Machine-learning estimates, not calculations

We ran ML-predicted r²SCAN+rVV10 on hexagonal PtSn(101̄1) on orthorhombic BaZnOS(001) (remark: this method failed a lab check: work of separation) and found that its work of separation per unit area is 1.09 J m⁻².
When hexagonal ZnO(101̄0) on anticotunnite Cs₂S(001) is calculated with ML-predicted r²SCAN+rVV10, the work of separation per unit area is 0.73 J m⁻².
When α-W(110) on hexagonal PtSb(101̄1) is calculated with ML-predicted r²SCAN+rVV10, the work of separation per unit area is 3.41 J m⁻².
We ran ML-predicted r²SCAN+rVV10 on a film of Mo(110) on HfO₂(110) (polar orthorhombic hafnia type) (remark: this method failed a lab check: a work of adhesion's change between two substrates) and found that its interface separation energy is 1.97 J m⁻².
We ran ML-predicted r²SCAN+rVV10 on a film of In(101) on bismite-type Bi₂O₃(1̄01) (remark: this method failed a lab check: a work of adhesion's change between two substrates) and found that its interface separation energy is 0.63 J m⁻².
When cubic YMg(110) on cubic BaF₂(110) is calculated with ML-predicted r²SCAN+rVV10 (remark: this method failed a lab check: work of separation), the work of separation per unit area is 0.76 J m⁻².
We ran ML-predicted r²SCAN+rVV10 on hexagonal PdTe(101̄0) on hexagonal PtSb(101̄0) and found that its work of separation per unit area is 1.48 J m⁻².
We ran ML-predicted r²SCAN+rVV10 on a film of Zr(0001) on wolframite-type MgWO₄(010) (remark: this method failed a lab check: a work of adhesion's change between two substrates) and found that its interface separation energy is 2.32 J m⁻².
When P6422 TaSi2(10-10) on Im-3m Fe(110) is calculated with ML-predicted r²SCAN+rVV10, the work of separation per unit area is 3.96 J m⁻².
We ran ML-predicted r²SCAN+rVV10 on rutile-type RuO₂(101) on cubic NbN(100) and found that its work of separation per unit area is 2.74 J m⁻².
When cubic PbF₂(111) on B3 BeTe(111)A is calculated with ML-predicted r²SCAN+rVV10, the work of separation per unit area is 1.22 J m⁻².
We ran ML-predicted r²SCAN+rVV10 on β-Mn-type Mo₃Al₂C(110) on orthorhombic Sc₂Se₃(001) (remark: this method failed a lab check: work of separation) and found that its work of separation per unit area is 1.4 J m⁻².
We ran ML-predicted r²SCAN+rVV10 on hexagonal Hf₃Al₃C₅(0001) on hexagonal Dy(0001) and found that its work of separation per unit area is 3.05 J m⁻².
We ran ML-predicted r²SCAN+rVV10 on orthorhombic BaPd(010) on tetragonal Zr₂Ni(110) and found that its work of separation per unit area is 1.66 J m⁻².
When orthorhombic TiSi(110) on orthorhombic K₂Se₃(010) is calculated with ML-predicted r²SCAN+rVV10 (remark: this method failed a lab check: work of separation), the work of separation per unit area is 2 J m⁻².
When tetragonal TaRu(111) on tetragonal TiGa₃(001) is calculated with ML-predicted r²SCAN+rVV10, the work of separation per unit area is 4.01 J m⁻².
We ran ML-predicted r²SCAN+rVV10 on P-6m2 MoP(0001) on P2/c InNbO4(010) (remark: this method failed a lab check: work of separation) and found that its work of separation per unit area is 2.49 J m⁻².
We ran ML-predicted r²SCAN+rVV10 on cubic TiRu(100) on tetragonal FeNi(001) and found that its work of separation per unit area is 3.99 J m⁻².
When tetragonal ZnGeP₂(110) on monoclinic Ba₂TiO₄(101̄) is calculated with ML-predicted r²SCAN+rVV10, the work of separation per unit area is 1.09 J m⁻².
We ran ML-predicted r²SCAN+rVV10 on a film of Al₃Sc(111) on ZrO₂(101) (tetragonal zirconia type) (remark: this method failed a lab check: a work of adhesion's change between two substrates) and found that its interface separation energy is 1.22 J m⁻².
We ran ML-predicted r²SCAN+rVV10 on hexagonal Mg(0001) on Pu2C3-type Y₂C₃(110) and found that its work of separation per unit area is 1.45 J m⁻².
We ran ML-predicted r²SCAN+rVV10 on rhombohedral HgIn(011̄2) on tetragonal ZrS(001) and found that its work of separation per unit area is 0.72 J m⁻².
We ran ML-predicted r²SCAN+rVV10 on orthorhombic YGe(001) on β-BiF₃(010) (remark: this method failed a lab check: work of separation) and found that its work of separation per unit area is 1.71 J m⁻².
We ran ML-predicted r²SCAN+rVV10 on a film of Ca(111) on C49-type HfSi₂(111) (remark: this method has passed no lab check, and failed one on pairs that react) and found that its interface separation energy is 2.29 J m⁻².